# Properties predicted by machine learning for materials that may not exist (not first-principles results)

At the ML-r2SCAN with HSE06 band edges level, a Te_{Ge} center in Rb4K2Ge3Te12 in P21/c, No. 14 (remark: further charges may be stable) shows an acceptor ionization energy (0/−) of 1.2 eV.
At the ML-r2SCAN+rVV10 level, I41/amd YSi2(001) on P21/c BaO2H2(001) (remark: this method failed a lab check) shows a work of separation W_sep of 0.7 J/m^2.
At the ML-r2SCAN+rVV10 level, trigonal MgBr2(0001) on top of rhombohedral Bi3Se4(0001) (remark: this method failed a lab check) shows a work of separation W_sep of 0.2 J/m^2.
According to ML-r2SCAN, Hf2Cu on AlGaAs2(001) has an interface energy of 0.1 J/m^2.